# ML estimates (not calculations)

La3Ir3Si7 (space group Cmmm)
functional: ML-r²SCAN
compression modulus: 132 GPa

Y4RuPt (space group No. 15)
functional: ML-DFT-LDA
compression modulus: 75 GPa

Gd2Mn2C3 (space group No. 12)
functional: ML-r²SCAN
compression modulus: 129 GPa

Mn2WO6 (space group No. 136)
functional: ML-r²SCAN
compression modulus: 182 GPa

MoZnMn2 (space group No. 136)
functional: ML-r²SCAN
compression modulus: 117 GPa

Ca2Mg4RuPd (space group No. 38)
functional: ML-r²SCAN
compression modulus: 46.1 GPa

MgV4Cr2C3 (space group No. 6)
functional: ML-r²SCAN
compression modulus: 150 GPa

Sr3LaH9 (space group No. 156)
functional: ML-r²SCAN
compression modulus: 41.6 GPa